Estimates, from a fitted model

# ML-estimated highest phonon frequency [THz]; ML-estimated thermal conductivity κ [W/(m K)]; ML-estimated melting point [K]; ML-estimated mean atomic volume [Å³]
Pd$_{0.05}$Pt$_{0.95}$Se$_{2}$ = 6.96, 4.7, 1241, 20.4
Rb$_{2}$LiIn$_{0.98}$Y$_{0.02}$F$_{6}$ = 15.5, 1.8, 1194, 15.03
Bi(GaS2)3 = 12.2, 1.2, 1201, 22.8
LiCaP = 11.9, 5.1, 1635, 19.46
LiH$_{2}$ClO$_{5}$ = 86.7, 1.4, 449, 10.12
Cs$_{2}$LiGaC$_{6}$N$_{6}$ = 62.2, 1.5, 543, 20.9
SrCaGeO$_{4}$ = 23.9, 2.8, 2014, 14.69
MgH$_{1.3}$F$_{0.7}$ = 38.2, 10, 1125, 9.84
SrEu$_{3}$LiSb$_{3}$ = 6.48, 1.4, 1598, 32.0
NaLa(MoO4)2 (space group I41/a) = 26.7, 2.7, 1454, 13.89
TaTlB$_{2}$O$_{6}$ = 42.3, 2.0, 1339, 13.42
La$_{2}$GeS$_{4}$ = 10.3, 1.1, 1534, 23.8
AgBi$_{2}$Er = 4.03, 24, 1140, 25.6
GaZnO2 (space group R-3m) = 19.1, 12, 1693, 12.27
Mg$_{5}$VN$_{5}$ = 24.2, 5.3, 1858, 11.69
BaMg$_{3}$AlSiH$_{7}$ = 38.4, 2.6, 1051, 13.18